Neural-network predictions for known or invented materials

We ran ML-r2SCAN meta-GGA on KGeTe3 (Cc) and found that its r2SCAN band gap without spin-orbit coupling is 1.09 eV.
We ran ML-r2SCAN meta-GGA on Al$_{2}$FrCsBr$_{8}$ (R$\bar{3}$, No. 148) and found that its r2SCAN band gap without spin-orbit coupling is 5.05 eV.
When AuFrSe$_{4}$ (C2/c, No. 15) is calculated with ML-r2SCAN meta-GGA, the r2SCAN band gap without spin-orbit coupling is 0.82 eV.
When C$_{10}$H$_{10}$NaN$_{3}$O$_{5}$ (P$\bar{1}$, No. 2) is calculated with ML-r2SCAN meta-GGA, the r2SCAN band gap without spin-orbit coupling is 2.05 eV.
When Mg2(PO4)(OH) (Pnnm) is calculated with ML-r2SCAN meta-GGA, the r2SCAN band gap without spin-orbit coupling is 6.01 eV.
We ran ML-r2SCAN meta-GGA on SnAs$_{2}$O$_{6}$ (C2/m, No. 12) and found that its r2SCAN band gap without spin-orbit coupling is 2.27 eV.
When C$_{15}$H$_{15}$NSe$_{2}$ (P$\bar{1}$, No. 2) is calculated with ML-r2SCAN meta-GGA, the r2SCAN band gap without spin-orbit coupling is 2.64 eV.
We ran ML-r2SCAN meta-GGA on Li$_{7}$K$_{35}$SiP$_{16}$ (Pbca, No. 61) and found that its r2SCAN band gap without spin-orbit coupling is 0.96 eV.
When VBi$_{2}$CsO$_{6}$ (Cc, No. 9) is calculated with ML-r2SCAN meta-GGA, the r2SCAN band gap without spin-orbit coupling is 3.29 eV.
When C$_{4}$H$_{12}$Br$_{4}$N$_{2}$Pd (Cmce, No. 64) is calculated with ML-r2SCAN meta-GGA, the r2SCAN band gap without spin-orbit coupling is 1.45 eV.
When Ge$_{3}$H$_{7}$NO$_{5}$ (P2$_{1}$, No. 4) is calculated with ML-r2SCAN meta-GGA, the r2SCAN band gap without spin-orbit coupling is 4.63 eV.
When KNaO2 (P63/mmc) is calculated with ML-r2SCAN meta-GGA, the r2SCAN band gap without spin-orbit coupling is 2.19 eV.
We ran ML-r2SCAN meta-GGA on BaMoNbO5 (C2/c) and found that its r2SCAN band gap without spin-orbit coupling is 0.69 eV.
We ran ML-r2SCAN meta-GGA on Na3CaNd2BO7 (Cm) (remark: 4f levels left out) and found that its r2SCAN band gap without spin-orbit coupling is 3.77 eV.
We ran ML-r2SCAN meta-GGA on Hg$_{3}$Cs$_{2}$Cl$_{8}$ (C2/m, No. 12) and found that its r2SCAN band gap without spin-orbit coupling is 3.42 eV.
When Ba4PCl5 (Immm) is calculated with ML-r2SCAN meta-GGA, the r2SCAN band gap without spin-orbit coupling is 1.78 eV.
When AlRbOSe (Cc, No. 9) is calculated with ML-r2SCAN meta-GGA, the r2SCAN band gap without spin-orbit coupling is 3.59 eV.
When Pb$_{2}$Tl$_{2}$Ti$_{3}$I$_{12}$Cl$_{6}$ (P2$_{1}$2$_{1}$2$_{1}$, No. 19) is calculated with ML-r2SCAN meta-GGA, the r2SCAN band gap without spin-orbit coupling is 1.38 eV.
We ran ML-r2SCAN meta-GGA on CsLuO2 (P63/mmc) and found that its r2SCAN band gap without spin-orbit coupling is 3.28 eV.
We ran ML-r2SCAN meta-GGA on La2SnS4 (P21/c) and found that its r2SCAN band gap without spin-orbit coupling is 1.64 eV.
We ran ML-r2SCAN meta-GGA on C$_{7}$H$_{9}$N$_{2}$O$_{4}$As (P$\bar{1}$, No. 2) and found that its r2SCAN band gap without spin-orbit coupling is 3.28 eV.
We ran ML-r2SCAN meta-GGA on RbBaYS3 (Cmcm) and found that its r2SCAN band gap without spin-orbit coupling is 2.62 eV.
When GaPO3 (P21/c) is calculated with ML-r2SCAN meta-GGA, the r2SCAN band gap without spin-orbit coupling is 3.79 eV.
When TcTlI$_{3}$ (C2/c, No. 15) is calculated with ML-r2SCAN meta-GGA, the r2SCAN band gap without spin-orbit coupling is 1.49 eV.
We ran ML-r2SCAN meta-GGA on KCs$_{2}$C$_{6}$N$_{9}$ (Cmc2$_{1}$, No. 36) and found that its r2SCAN band gap without spin-orbit coupling is 4.88 eV.
We ran ML-r2SCAN meta-GGA on SnCaAsP (R3m, No. 160) and found that its r2SCAN band gap without spin-orbit coupling is 0.33 eV.
When TaMg$_{3}$As$_{3}$O (Pnma, No. 62) is calculated with ML-r2SCAN meta-GGA, the r2SCAN band gap without spin-orbit coupling is 1.08 eV.
When BaV(AlF4)F6 (Pnma) is calculated with ML-r2SCAN meta-GGA, the r2SCAN band gap without spin-orbit coupling is 2.99 eV.
We ran ML-r2SCAN meta-GGA on AlBr$_{3}$ (C2/m, No. 12) and found that its r2SCAN band gap without spin-orbit coupling is 4.38 eV.
When SrCuH$_{2}$C$_{6}$F$_{7}$ (P2$_{1}$/c, No. 14) is calculated with ML-r2SCAN meta-GGA, the r2SCAN band gap without spin-orbit coupling is 2.91 eV.
When ZnIn2P4 (I-42d) is calculated with ML-r2SCAN meta-GGA, the r2SCAN band gap without spin-orbit coupling is 1.19 eV.
When BaGeF$_{6}$ (R$\bar{3}$m, No. 166) is calculated with ML-r2SCAN meta-GGA, the r2SCAN band gap without spin-orbit coupling is 7.12 eV.